Surrogate-model predictions

Compound; Space group; System; Theory; Remark; Result
monoclinic HfO2; P21/c; Sc on Hf's site next to interstitial Be; estimated HSE06; shallow levels aren't counted; transition level above valence band (+1/-1) 4.66 eV
diamond cubic silicon; Fd-3m; interstitial manganese atom paired with a substitutional hydrogen atom; surrogate HSE06; -; binding energy (positive if they attract) (H_Si(-1) + Mn_i(0) → H_Si–Mn_i(-1)) 1.66 eV